Rough figures, taken from calculations and perturbed at random

crystal; case; theory; remark; -2/-4 ionization level above the VBM [eV]
α-Al2O3; O monovacancy directly beside an empty O lattice site; approximate HSE06; "v_O–v_O(-4) may not be converged; the host may rearrange around v_O–v_O(-4)"; 8.23